formula, symmetry, theory, G-modulus [GPa]
LaNi₂Ga₉, P6/mmm, ML-DFT (r2SCAN), 26
ordered Sr₁.₅Ca₀.₅NI, Cm, ML-r²SCAN+rVV10, 27
Sr₈IrIn₂, C2/m, ML-DFT (r2SCAN), 11
Mn₃CoIr₁₂, P4/mmm, ML-DFT (r2SCAN), 180
Y₂BiScS₆, Ibca, ML-DFT (r2SCAN), 30
Hf₃ScZn₂Al₃, P-62m, ML-DFT (r2SCAN), 78
Sc₃Zr₃Si₃S₂Se, C2/m, ML-DFT (r2SCAN), 69
TiNiPd₄Zn₂, P4/mmm, ML-DFT (r2SCAN), 61